Estimates for ideal, clean interfaces

TaSi2(10-11)/Ni2Si(001) junction by estimated r2SCAN+rVV10 → work of separation W_sep 3.65 J/m2
α-W(110)/HfMo2(100) junction by estimated r2SCAN+rVV10 → work of separation W_sep 5.37 J/m2
TiAl(110)/SrBi2Ta2O9(100) junction by estimated r2SCAN+rVV10 (remark: this method failed a lab check: work of separation) → work of separation W_sep 3.35 J/m2
Pm-3m HfRu(110) on Pa-3 CuS2(110) by estimated r2SCAN+rVV10 → work of separation W_sep 3.61 J/m2
ZnAl2Se4(001)/MgAl2O4(100) junction by estimated r2SCAN+rVV10 → work of separation W_sep 1.68 J/m2
YCu5(10-10)/KI(100) junction by estimated r2SCAN+rVV10 (remark: this method failed a lab check: work of separation) → work of separation W_sep 0.48 J/m2
RuSe2(100)/AgAlSe2(101) junction by estimated r2SCAN+rVV10 → work of separation W_sep 0.74 J/m2
Tc(0001)/Zr(10-10) junction by estimated r2SCAN+rVV10 → work of separation W_sep 4.43 J/m2
P63/mmc Nb2GaC(0001) on I4/mmm MoSi2(110) by estimated r2SCAN+rVV10 → work of separation W_sep 5.1 J/m2
As2O5(100)/SrTiO3(100) junction by estimated r2SCAN+rVV10 → work of separation W_sep 1.69 J/m2
CoSb3(110)/CuInTe2(110) junction by estimated r2SCAN+rVV10 → work of separation W_sep 1.2 J/m2
PtIn2(111)/Na(110) junction by estimated r2SCAN+rVV10 → work of separation W_sep 1.18 J/m2